Estimated by a model fitted to DFT

| Formula | Symmetry | System | Theory | Result |
|---|---|---|---|---|
| alpha-Al2O3 | R-3c | Li on Al's site next to a vacancy of O | ML-estimated HSE06 | binding energy of the complex (neutral pair from neutral constituents, > 0 is attractive) 7.49 eV |
| beta-gallium(III) oxide | No. 12 | Ga-O pair (Ga_i–O_i) | estimated HSE06 | binding energy of the complex ((Ga_i–O_i)• from Ga_i••• + O_i′′, > 0 is attractive) 3.6 eV |
| silicon-I | - | H-Mn pair (H_i–Mn_i) | ML-estimated HSE06 | binding energy of the complex (n-type limit, E_F = E_c, > 0 is attractive) 1.72 eV |
| monoclinic hafnia | - | C-Sn pair (C_Hf–Sn_Hf) | ML-estimated HSE06 | binding energy of the complex (neutral pair from neutral constituents, > 0 is attractive) 0.41 eV |
| zinc-blende GaAs | F-43m | F on As's site next to interstitial Li | ML-estimated HSE06 | binding energy of the complex ((F_As–Li_i)••• from F_As•• + Li_i•, > 0 is attractive) -0.39 eV |
| wurtzite AlN | P63mc | Fe on Al's site next to S on N's site | estimated HSE06 | binding energy of the complex ((Fe_Al–S_N)× from Fe_Al′ + S_N•, > 0 is attractive) 1.2 eV |
| 4H-silicon carbide | - | P-vacancy pair (P_Si–V_C) | surrogate HSE06 | binding energy of the complex ((P_Si–V_C)•• from P_Si• + V_C•, > 0 is attractive) 0.36 eV |
| rutile tin dioxide | No. 136 | Ag-vacancy pair (Ag_Sn–V_O) | estimated HSE06 | binding energy of the complex (E_F = E_v + E_g/2, > 0 is attractive) 2.9 eV |